Machine-learning estimates for possibly hypothetical materials (not calculations)

When amorphous 52.8MgO–45.7SnO2–1.5In2O3 (mol%) is calculated with ML-r2SCAN+rVV10 (remark: a learned potential made the glass), the Young modulus is 132 GPa.
We ran ML-r2SCAN meta-GGA on NbInCuHg2Se4S4 (I-42m) and found that its shear modulus G is 10.6 GPa.
When Y3NiAl3Si2 (P-62m) is calculated with ML-r2SCAN meta-GGA, the bulk modulus B_0 is 97 GPa.
We ran ML-r2SCAN+rVV10 with HSE06 band edges on LiCl(100) [Fm-3m] deposited on BaNiO3(10-10) [P63/mmc] and found that its E_v(LiCl) - E_v(BaNiO3) is -0.74 eV.
We ran ML-r2SCAN meta-GGA on the (111) Sc9HfAl2 surface (P4/mmm) and found that its work function Φ is 3.52 eV.
When the (001) Nb2O5 surface (C2/c) is calculated with ML-RPBE, the ΔE_C (RPBE) is 4.51 eV.
We ran ML-HSE06 hybrid DFT on Os on Tl's site in Tl2OsO5 (Pnma) (remark: further charges may be stable) and found that its (0/−1) defect level above the top of the valence band is 1.44 eV.
When the (100) Mg2AlGa3O8 surface (C222) (from the bulk band edges) is calculated with ML-HSE06 hybrid DFT, the ionization energy is 7.83 eV.
We ran an ML model of a learned potential on amorphous 51.3Ga2O3–19.7Al2O3–29.1SrO (mol%) and found that its density is 3.96 g/cm^3.
When amorphous Si0.67B0.33O1.096N0.493 is calculated with ML-r2SCAN meta-GGA (remark: a learned potential made the glass), the ε(0) is 4.64.
When the point defect v_Cu^× in luzonite (Cu3AsS4) (Cu-rich chemical potentials) is calculated with ML-r2SCAN meta-GGA, the E_form is 0.53 eV.
When AgIr4 (I4/m) is calculated with ML-r2SCAN meta-GGA, the predicted E_gap is 0.00 eV.
When the (110) Sr2Ga2S5 surface (Pbca) is calculated with ML-r2SCAN meta-GGA, the specific surface energy is 0.56 J/m².
We ran ML-r2SCAN with hybrid band edges on amorphous Sc0.8Tm0.2O1.09N0.27 on Si (remark: a learned potential made the glass; this method failed a lab check; 4f levels left out) and found that its conduction band discontinuity (Sc0.8Tm0.2O1.09N0.27 minus Si) is 1.34 eV.
When amorphous Si70Sc30 oxynitride with 31% N is calculated with an ML model of a learned potential, the density is 2.91 g/cm^3.
We ran ML-HSE06 hybrid DFT on AlSnSbTe (R3m) and found that its predicted E_gap is 0.72 eV.